ML-r2SCAN+rVV10 with HSE06 band edges gives lithium chloride (100) with a Ti2AlC(0001) overlayer (remark: this method failed a lab check) an electron barrier of 2.2 eV.
ML-DFT (r2SCAN) gives crystalline Sr on amorphous HfSiO4 (remark: a learned potential made the glass) a unrelaxed work of separation of 2.8 J/m².
ML-DFT (r2SCAN) gives La8RhSb2 (C2/m) a plasma frequency of 2.0 eV.
ML-hybrid DFT (HSE06) predicts that a-GeMgAlOxNy (Ge:Mg:Al = 82:11:7, O:N = 69:31) (remark: a learned potential made the glass) has an estimated gap with tail states of 3.5 eV.
ML-r2SCAN+rVV10 with HSE06 band edges gives a Cu2CdSnTe4(001)/germanium selenide (001) stack a valence offset (film less substrate) of 0.1 eV.
an ML model of a dielectric-dependent hybrid with spin–orbit coupling gives BaZrxSn1−xO3 (x = 0.75)/lead hafnate grown on NdGaO3(001) (remark: this method failed a lab check) a hole barrier from the first layer into the second of -1.2 eV.
ML-DFT (r2SCAN) gives Sc4NiRh2 (R-3m, #166) a shear modulus of 42 GPa.
ML-DFT (r2SCAN) predicts that Sc2HfPd (P4/mmm, #123) has a formation energy of -0.4 eV per atom.
ML-r2SCAN+rVV10 predicts that TlRuO3 (R-3) has a hole mass of 0.7 m_e.
ML-DFT (r2SCAN) predicts that a-Al0.53Hf0.26Zn0.21O1.525 (remark: a learned potential made the glass) has a static dielectric constant of 12.
ML-DFT (r2SCAN) predicts that Ba6Zn9InSn2 (Fmmm, #69) has a shear modulus of 18 GPa.
ML-r2SCAN+rVV10 predicts that Cs2SiTeS2 (C2/m, #12) has a shear modulus of 5 GPa.
ML-DFT (r2SCAN) predicts that AgBaAl6 (C2/m) has an estimated band gap of 0.0 eV.
ML-TASK gives ScZr3N5 (Pnma, #62) an estimated band gap of 1.1 eV.
ML-DFT (r2SCAN) gives Ru alloyed with In (T = 550 K) a free energy of segregation to grain boundaries of -0.7 eV.
ML-r2SCAN+rVV10 with HSE06 band edges gives the Ta2Se/ML palladium diselenide junction (remark: this method failed a lab check) an electron barrier of 0.6 eV.